These calculated values have been blurred a little, so none is exact

approximate HSE06 predicts that the first-neighbour pair formed by a single P atom replacing C and S at a site normally held by C in 4H-SiC has a binding energy of the pair in charge state +1 of 0.02 eV.